Approximate values from a learned model (not simulated directly).

## FeAgGeO4 (I-4)
ML-r²SCAN+U results
remark: without LO-TO splitting
highest-frequency Γ mode without LO–TO splitting: 808 1/cm

## Aurivillius-phase W2Bi2O9 (Pbcn)
ML-r²SCAN results
remark: without LO-TO splitting
highest-frequency Γ mode without LO–TO splitting: 982 1/cm

## Ti3La4O12 (P-1)
ML-r²SCAN results
remark: without LO-TO splitting
highest-frequency Γ mode without LO–TO splitting: 761 1/cm

## PdCu3Pb2O7 (P2/m)
ML-r²SCAN results
remark: without LO-TO splitting
highest-frequency Γ mode without LO–TO splitting: 604 1/cm

## PtN2Te2 (C2/m)
ML-r²SCAN+rVV10 results
remark: without LO-TO splitting
highest-frequency Γ mode without LO–TO splitting: 2193 1/cm

## FePdP2O7 (P1)
ML-r²SCAN+U results
remark: without LO-TO splitting
highest-frequency Γ mode without LO–TO splitting: 1172 1/cm

## HfNF (R-3m)
ML-r²SCAN+rVV10 results
remark: without LO-TO splitting
highest-frequency Γ mode without LO–TO splitting: 705 1/cm

## Ag3GeP7 (P21/m)
ML-r²SCAN results
remark: without LO-TO splitting
highest-frequency Γ mode without LO–TO splitting: 472 1/cm

## Ti3Lu4O12 (P-1)
ML-r²SCAN results
remark: without LO-TO splitting
highest-frequency Γ mode without LO–TO splitting: 778 1/cm

## CH4MoN2O4 (P2)
ML-r²SCAN+D4 results
remark: without LO-TO splitting
highest-frequency Γ mode without LO–TO splitting: 3568 1/cm

## GaHg2Na5F12 (P-1)
ML-r²SCAN+U results
remark: without LO-TO splitting
highest-frequency Γ mode without LO–TO splitting: 511 1/cm

## ZrRaO3 (P4mm)
ML-HSE results
remark: without LO-TO splitting
highest-frequency Γ mode without LO–TO splitting: 584 1/cm